# Surrogate-model predictions for possibly hypothetical materials (not calculations)

[ML-r2SCAN+rVV10] C6H7N3O2 [P21/c, monoclinic]: predicted energy band gap = 2.92 eV
[an ML model of the study of a defect (r2SCAN, against HSE06's band edges)] Rb2Mg5P4 [Cmcm], Ba on Rb's site (remark: further charges may be stable): defect formation energy E_f (EF at midgap, most favorable chemical potentials) = -0.12 eV
[ML-r2SCAN+rVV10] amorphous Al67Cu22Si11 oxynitride with 40% N (remark: a learned potential made the glass): energy of formation = -2.12 eV/atom
[ML-r2SCAN] Ca2GaBIr4Pt2 [P-4m2, tetragonal]: elastic shear modulus = 72 GPa
[ML-r2SCAN] Y4PbN3 [P63/mmc]: plasma energy ħω_p = 3.55 eV
[an ML model of a dielectric-dependent hybrid + spin-orbit coupling] Y0.5La0.5ScO3/CaSnO3, pseudomorphic on AgTaO3(001) (remark: this method failed a lab check): conduction band offset ΔEc (positive if lower in the first layer) = -2.19 eV
[ML-HSE06] C20H34N4O18U2 [P-1, triclinic]: predicted energy band gap = 3.83 eV
[ML-r2SCAN] Cu2Mg(PO4)2 [P1, triclinic], at 300 K: lattice contribution to thermal conductivity in the isotopically pure limit = 5.8 W/m-K
[ML-HSE06] C6H6MnO6S [Pnma]: predicted energy band gap = 3.57 eV
[ML-r2SCAN] ScRhAl [Pnma, orthorhombic], neutral vacancy on the Rh sublattice (V_{Rh}), Rh-rich: formation energy E_f = 2.78 eV
[ML-r2SCAN] Sr2RhCo3As4 [P-4m2]: bulk elastic modulus = 91 GPa
[ML-r2SCAN+rVV10 with HSE06 band edges] P-3m1 Pr2O3(0001) grown on F-43m InP(100) (remark: 4f levels left out): valence band offset ΔEv (positive if lower in the substrate) = -2.11 eV
[ML-PBEsol] AlZrTe [Pmmm, orthorhombic]: room-temperature resistivity = 24.2 μΩ-cm
[ML-r2SCAN] gadolinium zirconate (Gd2Zr2O7) [Amm2, orthorhombic]: bulk elastic modulus = 169 GPa
[ML-r2SCAN with HSE06's shift] amorphous hafnium aluminum silicon oxynitride (Hf0.55Al0.35Si0.1O0.73N0.73) (remark: a learned potential made the glass; this method failed a lab check): predicted Tauc gap = 3.66 eV
[ML-r2SCAN] K5Sn2 [R-3m, rhombohedral], (0001) slab: work function = 1.86 eV
[ML-r2SCAN+rVV10 with HSE06 band edges] P21/c SrNb2O6(010) covered by P-62m Pd2Si(0001) (remark: this method failed a lab check): n-type SBH = 0.46 eV
[ML-r2SCAN] La2Zn6Ga [P-3m1, trigonal]: plasma energy ħω_p = 4.05 eV
[ML-r2SCAN with HSE06's shift] a-Nb0.48Si0.41Ge0.11Ox (remark: a learned potential made the glass; this method failed a lab check): predicted Tauc gap = 4.57 eV
[ML-r2SCAN+rVV10 with HSE06 band edges] F-43m CdS(110) covered by Fd-3m TiW(100) [bcc (100)] (remark: this method failed a lab check): n-type SBH = 0.06 eV
[ML-r2SCAN+rVV10] SnSe monolayer supported on Co(0001): work of separation without relaxation = 2.30 J m⁻²
[ML-r2SCAN+rVV10 and HSE06] TcH3C2O2Cl2 [P-1, triclinic]: total (electronic + ionic) dielectric constant = 4.65
[ML-r2SCAN] Al2NiMo2Pt2 [P1, triclinic]: plasma energy ħω_p = 2.73 eV
[ML-r2SCAN+rVV10] Y2HfS5 [Cmcm, orthorhombic]: elastic shear modulus = 23.9 GPa